Estimates for ideal, clean interfaces

crystal	functional	ideal work of separation (W_sep) [J m-2]
fcc Pd(100)/cubic TbHg(111) stack	estimated r2SCAN+rVV10	3.94